{"formula": "Ce (001)/MgCO3 (10−14) interface", "xc": "ML-r²SCAN+rVV10 with HSE06 band edges", "electron Schottky barrier [eV]": 1.59}
{"formula": "Cu (111)/Li3PO4 (110) interface", "xc": "ML-r²SCAN+rVV10 with HSE06 band edges", "electron Schottky barrier [eV]": 4.76}
{"formula": "Cu (111)/LaScO3 (010) interface", "xc": "ML-r²SCAN+rVV10 with HSE06 band edges", "electron Schottky barrier [eV]": 3.28}
{"formula": "Pt3Sn (111)/LiTaO3 (11−20) interface", "xc": "ML-r²SCAN+rVV10 with HSE06 band edges", "electron Schottky barrier [eV]": 1.82}
{"formula": "K (110)/HfSiO4 (101) interface", "xc": "ML-r²SCAN+rVV10 with HSE06 band edges", "electron Schottky barrier [eV]": 2.32}
{"formula": "Cu3Au(111) on ZrO2(101) (tetragonal zirconia structure)", "xc": "ML-r²SCAN+rVV10 with HSE06 band edges", "electron Schottky barrier [eV]": 1.75}
{"formula": "Ir (001)/YPO4 (100) interface", "xc": "ML-r²SCAN+rVV10 with HSE06 band edges", "electron Schottky barrier [eV]": 4.26}
{"formula": "Ir (111)/SrO-terminated SrTiO3 (001) interface", "xc": "ML-r²SCAN+rVV10 with HSE06 band edges", "electron Schottky barrier [eV]": 1.84}
{"formula": "Pt (001)/LiYF4 (101) interface", "xc": "ML-r²SCAN+rVV10 with HSE06 band edges", "electron Schottky barrier [eV]": 5.20}
{"formula": "Be (0001)/bixbyite-structured In2O3 (110) interface", "xc": "ML-r²SCAN+rVV10 with HSE06 band edges", "electron Schottky barrier [eV]": -0.44}
{"formula": "Na (110)/corundum-structured Al2O3 (11−20) interface", "xc": "ML-r²SCAN+rVV10 with HSE06 band edges", "electron Schottky barrier [eV]": 2.29}
{"formula": "W (110)/diamond-structured C (111) interface", "xc": "ML-r²SCAN+rVV10 with HSE06 band edges", "electron Schottky barrier [eV]": 4.05}
{"formula": "V(110) on YF3(111) (β-YF3 structure)", "xc": "ML-r²SCAN+rVV10 with HSE06 band edges", "electron Schottky barrier [eV]": 3.40}
{"formula": "Pt (001)/Si2N2O (010) interface", "xc": "ML-r²SCAN+rVV10 with HSE06 band edges", "electron Schottky barrier [eV]": 4.64}
{"formula": "Pb (111)/LaScO3 (001) interface", "xc": "ML-r²SCAN+rVV10 with HSE06 band edges", "electron Schottky barrier [eV]": 2.47}
{"formula": "Ag(111) on YTaO4(010) (M′-fergusonite structure)", "xc": "ML-r²SCAN+rVV10 with HSE06 band edges", "electron Schottky barrier [eV]": 1.19}
{"formula": "Ni(001) on LaAlO3(10−14) (rhombohedral perovskite structure)", "xc": "ML-r²SCAN+rVV10 with HSE06 band edges", "electron Schottky barrier [eV]": 1.62}
{"formula": "Os (0001)/Al2SiO5 (001) interface", "xc": "ML-r²SCAN+rVV10 with HSE06 band edges", "electron Schottky barrier [eV]": 3.91}
{"formula": "Pd (001)/K-terminated KMgF3 (001) interface", "xc": "ML-r²SCAN+rVV10 with HSE06 band edges", "electron Schottky barrier [eV]": 5.69}
{"formula": "Pb (001)/SrO-terminated SrTiO3 (001) interface", "xc": "ML-r²SCAN+rVV10 with HSE06 band edges", "electron Schottky barrier [eV]": 1.38}
{"formula": "Rh (111)/ZnTiO3 (0001) interface", "xc": "ML-r²SCAN+rVV10 with HSE06 band edges", "electron Schottky barrier [eV]": 2.24}
{"formula": "Sn (100)/ScPO4 (100) interface", "xc": "ML-r²SCAN+rVV10 with HSE06 band edges", "electron Schottky barrier [eV]": 2.01}
{"formula": "Pb (111)/CaMoO4 (001) interface", "xc": "ML-r²SCAN+rVV10 with HSE06 band edges", "electron Schottky barrier [eV]": 0.51}
{"formula": "Pd (111)/BaWO4 (101) interface", "xc": "ML-r²SCAN+rVV10 with HSE06 band edges", "electron Schottky barrier [eV]": 3.23}
{"formula": "AgMg (110)/CaSnO3 (001) interface", "xc": "ML-r²SCAN+rVV10 with HSE06 band edges", "electron Schottky barrier [eV]": 0.38}
{"formula": "TiN (001)/LaInO3 (100) interface", "xc": "ML-r²SCAN+rVV10 with HSE06 band edges", "electron Schottky barrier [eV]": 0.78}
{"formula": "Ta (110)/Pb-terminated PbTiO3 (100) interface", "xc": "ML-r²SCAN+rVV10 with HSE06 band edges", "electron Schottky barrier [eV]": 0.49}
{"formula": "Ni(001) on ZnTiO3(0001) (ilmenite structure)", "xc": "ML-r²SCAN+rVV10 with HSE06 band edges", "electron Schottky barrier [eV]": 1.80}
{"formula": "In (101)/AlF3 (11−20) interface", "xc": "ML-r²SCAN+rVV10 with HSE06 band edges", "electron Schottky barrier [eV]": 1.14}
{"formula": "CoAl(110) on SrHfO3(001) (orthorhombic perovskite structure)", "xc": "ML-r²SCAN+rVV10 with HSE06 band edges", "electron Schottky barrier [eV]": 2.00}
{"formula": "Pt3Sn (111)/ZnF2 (110) interface", "xc": "ML-r²SCAN+rVV10 with HSE06 band edges", "electron Schottky barrier [eV]": 1.55}
{"formula": "Ti (0001)/PbWO4 (101) interface", "xc": "ML-r²SCAN+rVV10 with HSE06 band edges", "electron Schottky barrier [eV]": 1.21}